Estimated by a model fitted to DFT

At the estimated r²SCAN+rVV10 level, Pm-3m ScAl3(111) on P3121 AlPO4(0001) (remark: this method failed a lab check: work of separation) shows a separation work of 1.43 J/m². According to estimated r²SCAN+rVV10, monoclinic HfS3(001) grown on orthorhombic SnS(100) has a separation work of 0.34 J/m². According to estimated r²SCAN+rVV10, a film of In(101) on Mo2B(101) (CuAl2 structure) (remark: this method has passed no lab check, and failed one on pairs that react) has an ideal work of separation (W_sep) of 2.69 J/m². According to estimated r²SCAN+rVV10, orthorhombic AlInN2(100) [wurtzite (11-20)] grown on monoclinic BiO2(100) has a separation work of 1.51 J/m². According to estimated r²SCAN+rVV10, a film of Au(001) on PdSi(011) (MnP structure) (remark: this method has passed no lab check, and failed one on pairs that react) has an ideal work of separation (W_sep) of 2.53 J/m². At the estimated r²SCAN+rVV10 level, orthorhombic RuB2(001) grown on hexagonal WC(10-11) shows a separation work of 4 J/m². According to estimated r²SCAN+rVV10, tetragonal FePt(001) grown on hexagonal YSi2(10-10) has a separation work of 3.82 J/m². At the estimated r²SCAN+rVV10 level, I4/mmm TiH2(112) on P63/mmc Mo2GaC(0001) shows a separation work of 3.43 J/m². According to estimated r²SCAN+rVV10, hexagonal Ru(10-11) grown on orthorhombic ScGe2(001) has a separation work of 4.11 J/m². At the estimated r²SCAN+rVV10 level, orthorhombic CaSnO3(100) grown on cubic antiperovskite Na3OCl(110) shows a separation work of 1.18 J/m². According to estimated r²SCAN+rVV10, Pm-3m YB6(110) on F-43m BAs(110) (remark: this method failed a lab check: work of separation) has a separation work of 1.75 J/m². According to estimated r²SCAN+rVV10, orthorhombic BaPd(010) grown on tetragonal Hf3Si2(100) has a separation work of 1.79 J/m². At the estimated r²SCAN+rVV10 level, face-centered cubic Pd(111) grown on face-centered cubic Au(110) shows a separation work of 2.87 J/m². According to estimated r²SCAN+rVV10, cubic LiI(110) grown on orthorhombic ThSe2(101) has a separation work of 0.4 J/m². At the estimated r²SCAN+rVV10 level, CrSi2-type NbGe2(0001) grown on tetragonal Cu2HgSiTe4(001) (remark: this method failed a lab check: work of separation) shows a separation work of 1.27 J/m². At the estimated r²SCAN+rVV10 level, cubic CoAl(100) grown on hexagonal NiAs(10-11) shows a separation work of 4.33 J/m². At the estimated r²SCAN+rVV10 level, hexagonal Tb(10-10) grown on hexagonal Mg(0001) shows a separation work of 1.73 J/m². At the estimated r²SCAN+rVV10 level, I4/mcm CuAl2(110) on P4/mbm YB4(110) shows a separation work of 2.83 J/m². According to estimated r²SCAN+rVV10, rutile-type RuO2(100) grown on cubic Ir(100) has a separation work of 2.82 J/m². According to estimated r²SCAN+rVV10, orthorhombic Ni3B(001) grown on orthorhombic Pd7Se4(110) has a separation work of 3.37 J/m². At the estimated r²SCAN+rVV10 level, β-Co(110) grown on wolframite-type ZnWO4(010) (remark: this method failed a lab check: work of separation) shows a separation work of 1.25 J/m². At the estimated r²SCAN+rVV10 level, Tl(0001) on N-ended TaN(0001) (tungsten carbide structure) (remark: this method has passed no lab check, and failed one on pairs that react) shows an ideal work of separation (W_sep) of 1.61 J/m². According to estimated r²SCAN+rVV10, Fm-3m TaN(100) on I4/mmm SrGa4(112) has a separation work of 1.59 J/m². According to estimated r²SCAN+rVV10, orthorhombic CuTe(001) grown on cubic GaP(110) (remark: this method failed a lab check: work of separation) has a separation work of 0.27 J/m².